Surrogate-model predictions

Within estimated HSE06, interstitial Mo diffusion in zinc-blende indium(III) phosphide (doubly positive) is found to have a migration barrier of 1.35 eV. Within ML-r²SCAN, Pt migration by the interstitial mechanism in Si2N2O (Cmc21) (orthorhombic, charge +2) is found to have a migration barrier of 0.82 eV. Within estimated HSE06, migration of the Si<sub>Te</sub>–V<sub>Te</sub> pair in zinc-blende ZnTe (doubly positive) is found to have a migration barrier of 1.42 eV. Within ML-estimated r²SCAN, interstitial Ti diffusion in β-silicon nitride (net charge 0) is found to have a migration barrier of 0.62 eV.